Calculated results with some random noise added

Q: What does approximate r2SCAN give for Fe on the In site paired with a In vacancy in the -3 charge state in In2O3 (bixbyite, unpaired electrons: 5)?
A: The migration barrier (in all three dimensions) is 1.79 eV.